Calculated results with some random noise added

| Formula | Symmetry | Case | Functional | Remark | Result |
|---|---|---|---|---|---|
| monoclinic HfO2 | - | complex of calcium at a hafnium site and a Nb_Hf substitution | approximate HSE06 | the host may rearrange around Ca_Hf–Nb_Hf(+1) | ε(+1/-1) above the valence band maximum 0.74 eV |
| β-Ga2O3 | C2/m | Ti_Ga substitution | approximate HSE06 | - | CBM-referenced depth of ε(+1/0) 0.68 eV |